Properties predicted by machine learning for known or invented materials

Compound  Symmetry  Case  Theory  Remark  Result
K3VNiF9  I4_1/a, #88  -  ML-r2SCAN+U  -  electron effective mass 26.4 m_0
Im-3m Li(110) on Cmcm Sr2Ta2O7(010)  -  -  ML-r2SCAN+rVV10  this method failed a lab check  work of separation per unit area 1.20 J/m^2
Mo (110)/aluminium diboride-type ScB2 (10−11) stack  -  -  ML-r2SCAN+rVV10  this method failed a lab check  interface separation energy 4.03 J/m^2
Co4RhPd  P4/mmm, #123  -  ML-r2SCAN, quasi-harmonic to first order  -  mean linear thermal expansion coefficient at 300 K from r2SCAN 10.8 ×10⁻⁶ K⁻¹
(PuO)F·4HF(12-1) surface  Cc, #9  -  ML-r2SCAN+rVV10  -  surface energy σ 0.43 J/m^2
Sr2TmTaO6  P2_1/c, #14  -  ML-r²SCAN  -  static dielectric constant 26.7
CaCd2P2 (0001) [P-3m1] grown on NbGa3 (001) [I4/mmm], fit 2  -  -  ML-r2SCAN+rVV10  this method failed a lab check  work of separation per unit area 1.50 J/m^2
Ba2La2AlIn4Bi8  C2/m, #12  -  ML-r2SCAN+rVV10  -  ΔEf -0.58 eV atom⁻¹
AcMoN3  P4_12_12, #92  -  ML-DD-RSH-CAM with spin-orbit coupling  -  estimated Eg 1.83 eV
La2TiO5  Cmc2_1, #36  -  ML-r2SCANh  -  static dielectric constant 19.1
Cu (111)/1L-TiS3  -  -  ML-r2SCAN+rVV10  -  Wad (unrelaxed) 1.35 J/m^2
CdBiSbTe  R3m, #160  lead dopant on a bismuth site, growth conditions most conducive to defect formation  ML-r2SCAN+rVV10 with HSE06 band edges  further charges may be stable  midgap formation energy 0.32 eV
amorphous Ge78Ti22 oxide  -  -  ML-r2SCAN with HSE06's shift  a learned potential made the glass; this method failed a lab check  estimated Tauc gap 4.88 eV
Ba0.5Ca0.5Hf0.25Sn0.75O3/KTaO3, pseudomorphic on SrZrO3(001)  -  -  an ML model of a dielectric-dependent hybrid+SOC  this method failed a lab check  VBO (Ba0.5Ca0.5Hf0.25Sn0.75O3 − KTaO3) -0.58 eV
InAs0.5P0.5/CdS0.8125Te0.1875 on InP(001)  -  -  ML-HSE06+SOC  this method failed a lab check  CBO (CdS0.8125Te0.1875 − InAs0.5P0.5) 0.04 eV
amorphous K0.49Si0.31Ba0.2Ox  -  -  ML-r2SCAN with HSE06's shift  a learned potential made the glass; this method failed a lab check  estimated Tauc gap 4.71 eV
monolayer Bi2Se3 on TaC(100)  -  -  ML-r2SCAN+rVV10 with HSE06 band edges  this method failed a lab check  n-type Schottky barrier height -0.89 eV
CuAlO2 (01-12) [R-3m] grown on GaBO3 (10-11) [R-3c]  -  -  ML-r2SCAN+rVV10  this method failed a lab check  work of separation per unit area 1.00 J/m^2
amorphous Hf70La23Al7 oxynitride with 40% N  -  -  ML-r2SCAN with HSE06's shift  a learned potential made the glass; this method failed a lab check  estimated Tauc gap 3.45 eV
KPrS2 (10-14) [R-3m] grown on Sr2TiO4 (001) [I4/mmm]  -  -  ML-r2SCAN+rVV10  this method failed a lab check  work of separation per unit area 0.93 J/m^2
KAg5S3(21-30) surface  P-62c, #190  -  ML-RPBE  -  adsorption energy of OOH calculated with the RPBE functional 4.08 eV
RbLi2Sb  Pmmn, #59  -  ML-r²SCAN  -  bulk modulus K 17.4 GPa
Ba2In2O5  I422, #97  -  ML-r2SCANh  -  high-frequency relative permittivity 3.95
Al3Sc (111)/fluorite-type CaF2 (111) stack  -  -  ML-r2SCAN+rVV10  this method failed a lab check  interface separation energy 0.44 J/m^2
Lu2ZnS4  Fd-3m, #227  -  ML-r2SCAN+rVV10  -  ΔEf -1.94 eV atom⁻¹
Sr(VF6)2  P1, #1  -  ML-r2SCAN+rVV10  -  valence-band hole effective mass 23.8 m_0
BaNa4MgTi2S8  P-1  -  ML-r²SCAN  -  ΔEf -1.61 eV atom⁻¹
amorphous SiO2/HfO2 with an oxide layer of Na  -  -  ML-r²SCAN  a learned potential made the glass; this method failed a lab check; the HfO2 is largely crystalline  gate threshold voltage shift -1.634 V
Zr3SiO8  I-42m  -  ML-PBE0  -  static dielectric constant 21.2
LuGaSnO5  P-1  -  ML-r2SCAN+U  -  shear modulus 70 GPa
Pt12AgSn3  P4/mmm, #123  -  ML-r²SCAN  -  plasma frequency ωp 3.01 eV
AlBiSeS3  Ama2, #40  -  ML-r2SCAN+rVV10  -  bulk modulus K 27.4 GPa